ML-DFT (r2SCAN) predicts that AlY deposited on a-HfO2, with 2 interfacial O atoms per nm² (remark: a learned potential made the glass) has an unrelaxed work of adhesion of 3.29 J/m^2.